# ML estimates for known or invented materials (not simulated directly)

- Sr2InAlSe5 (Cmc21): ML-r²SCAN + spin-orbit coupling conduction-band spin splitting 0 meV